Br incorporated on the S sublattice in AgLiZnGeS4 (I-4, No. 82) (in the growth limit that most favours this defect) was studied in ML-r²SCAN with HSE06 band edges (remark: further charges may be stable), where its formation energy with the Fermi level at midgap equals 1.25 eV.

Within ML-r²SCAN+rVV10 with HSE06 band edges, Hg on Be's site in HgBe3Te4 (P-43m) (in the growth that favours it most) (remark: further charges may be stable) is found to have a formation energy with the Fermi level at midgap of 0.08 eV.